Machine-learning estimates, not calculations

Within ML-predicted DFT-HSE06, an interstitial sodium atom paired with fluorine substituting for oxygen in cubic scandium(III) oxide (Ia-3, No. 206) (remark: shallow levels aren't counted) is found to have an E(2+/0) - E_VBM of 4.86 eV.
Within ML-estimated DFT-HSE06, Nb on Al's site next to Sn on Al's site in wurtzite AlN (P63mc) is found to have a binding energy of the complex (Nb_Al× + Sn_Al× → (Nb_Al–Sn_Al)×, positive if bound) of 0.96 eV.